In place of calculations or measurements, all entries below give a machine-learned model's estimate of what the named method would yield. Some random noise has been added.

For Pd(111) on Zr-ended ZrB2(0001) (aluminium diboride structure) with 4.9 atoms/nm² of B trapped beneath the film (remark: not checked against measurements), the surrogate r2SCAN interfacial work of separation is 4.3 J/m2.
Surrogate r2SCAN predicts the relaxed work of separation for an interface holding 1/2 ML of Si between Cu3Au(111) and rutile-type IrO2(101) (remark: not checked against measurements) to be 2.1 J/m2.
Note on Ti(0001)/fluorite-type CaF2(111) with N at an areal density of 5.6 nm^-2 between film and substrate (remark: not checked against measurements): relaxed separation work (lower of the values for leaving the impurity on the film or on the substrate) with surrogate r2SCAN is 1.3 J/m2.
The work of separation that surrogate r2SCAN+rVV10 assigns to Cu(111) bonded to lithium metasilicate-type Li2SiO3(100) with C at a coverage of 0.62 ML in between (remark: this method failed a lab check: a work of adhesion's change between two substrates) is 0.4 J/m².
When the Ag(111)/ZrO2(111) (baddeleyite structure) boundary decorated with 6.1e14 atoms/cm² of C (remark: this method failed a lab check: a work of adhesion's change between two substrates) is treated with surrogate r2SCAN+rVV10, the interfacial work of separation (both surfaces relaxed, impurity retained by the one that binds it more strongly) is 0.45 J/m².
For the Al(001)-on-Mo2C(110) (ζ-Fe2N structure) interface carrying Al at a dose of 8.4e14 cm^-2 (remark: not checked against measurements), surrogate r2SCAN gives the film-substrate work of separation (including relaxation, with the impurity remaining on the surface where it is more stable) as 1.8 J/m².
Density functional theory with surrogate r2SCAN puts the interfacial work of separation (both surfaces relaxed, impurity retained by the one that binds it more strongly) for a layer of Au(111) on a substrate of A-type sesquioxide-type La2O3(0001) with an amount of F equivalent to 0.31 ML sandwiched between them (remark: not checked against measurements) at about 0.6 J/m2.
In this work, the interfacial work of separation (both surfaces relaxed, impurity retained by the one that binds it more strongly) for the Tl(0001)/TaSi2(10-11) (C40 structure) interface after the addition of a sheet density of 1.4e15 Cr atoms per cm² (remark: this method has passed no lab check, and failed one on pairs that react) at the surrogate r2SCAN+rVV10 level is 1.7 J/m².
For the work of adhesion (energy per area to part the interface into relaxed surfaces, leaving the impurity where the energy is lower) of the Sn(100)/TiSi2(001) (C54 structure) interface with N at 1.00 monolayer coverage (remark: not checked against measurements), surrogate r2SCAN yields 0.2 J/m².
The surrogate r2SCAN result for the separation energy per unit area (after relaxation, impurity kept on the side that minimizes the energy) of Au(111) deposited over N at an areal density of 13.0 nm^-2 on Ga2O3(11-20) (corundum structure) (remark: not checked against measurements) is about 0.0 J/m².
Surrogate r2SCAN+rVV10 predicts the work of separation (relaxed separated slabs minus the joined interface, per unit area, with the impurity on its preferred side) for Au(001)/IrO2(100) (rutile structure) with 13.0 atoms/nm² of Al between film and substrate (remark: this method has passed no lab check, and failed one on pairs that react) to be 2.64 J/m².
The short answer is that the surrogate r2SCAN+rVV10 film-substrate work of separation (including relaxation, with the impurity remaining on the surface where it is more stable) for an overlayer of La(111) on W-ended WC(0001) (tungsten carbide structure) with Cr at an areal density of 2.3 nm^-2 at the buried interface (remark: this method has passed no lab check, and failed one on pairs that react) is 2.81 J/m2.
What does surrogate r2SCAN+rVV10 give for the relaxed work of separation of the W(110)/orthorhombic perovskite-type CaZrO3(001) stack with C at a dose of 5.4e14 cm^-2 between the layers (remark: this method failed a lab check: a work of adhesion's change between two substrates)? about 1.7 J/m2.
For an interface holding 6.9 atoms/nm² of N between W(110) and V-ended V3Si(001) (A15 structure) (remark: this method has passed no lab check, and failed one on pairs that react), surrogate r2SCAN+rVV10 gives the work of separation as 3.92 J/m².
